{"formula": "K2ZrIBr5", "sg": "I4mm", "xc": "ML-r²SCAN+rVV10", "valence-band hole effective mass [mₑ]": 1.20}
{"formula": "PrTl2", "sg": "Cmmm", "xc": "ML-DFT (r2SCAN)", "G [GPa]": 24.6}
{"formula": "Sr4CdS5", "sg": "Fm-3m", "case": "antisite Cd on the S sublattice", "xc": "ML-r²SCAN with HSE06 band edges", "remark": "further charges may be stable", "acceptor ionization energy (0/-) [eV]": 2.92}
{"formula": "Li2Au5Si3", "sg": "Cmc21", "case": "(111) surface", "xc": "ML-DFT (r2SCAN)", "specific surface energy [J m-2]": 0.72}
{"formula": "HfO₂-ZrO₂-TiO₂ glass (molar ratio 61:20:19)", "xc": "ML-r²SCAN+rVV10", "remark": "a learned potential made the glass", "formation energy per atom [eV per atom]": -3.64}
{"formula": "AgMg(110) coating on diamond-structured C(110)", "xc": "ML-r²SCAN+rVV10", "remark": "this method failed a lab check", "W_sep [J m-2]": 2.71}
{"formula": "(001) Al2SnTe surface", "sg": "I-42d", "case": "from the bulk band edges", "xc": "ML-hybrid DFT (HSE06)", "ionisation energy [eV]": 5.19}
{"formula": "Fm-3m NaF(100) on R-3m Sr3P2O8(0001)", "xc": "ML-r²SCAN+rVV10", "remark": "this method failed a lab check", "W_sep [J m-2]": 0.46}
{"formula": "CaZr0.5Hf0.5O3/Sr0.5Pb0.5SnO3 on GdScO3(001)", "xc": "an ML model of a dielectric-dependent hybrid+SOC", "remark": "this method failed a lab check", "valence band lineup (first layer measured from the second layer) [eV]": -0.91}
{"formula": "Ga2Al2As2O9", "sg": "Pbam", "case": "Pt replacing Al, Δμ at the growth limit of lowest defect ΔH_f", "xc": "ML-r²SCAN with HSE06 band edges", "remark": "further charges may be stable", "formation energy (E_F = E_g/2) [eV]": 2.94}
{"formula": "Hf2Si on top of N-terminated diamond(100)", "xc": "ML-r²SCAN with HSE06 band edges", "remark": "this method failed a lab check", "electron Schottky barrier [eV]": 3.41}
{"formula": "Sr2Pb(OH)8", "sg": "P21/c", "xc": "ML-hybrid DFT (HSE06)", "ion-clamped dielectric constant": 2.93}
{"formula": "Nb8GeTePd2", "sg": "P21/m", "xc": "ML-DFT (r2SCAN)", "G [GPa]": 59}
{"formula": "monolayer PtS2 on Os(10-10)", "xc": "ML-r²SCAN+rVV10", "unrelaxed W_sep [J m-2]": 2.99}
{"formula": "ZrTi2S", "sg": "Cmc21", "xc": "ML-DFT (r2SCAN)", "bulk modulus [GPa]": 139}
{"formula": "Pb(111) coating on Al-ended Nb2AlC(0001)", "xc": "ML-r²SCAN+rVV10", "remark": "this method failed a lab check", "W_sep [J m-2]": 1.58}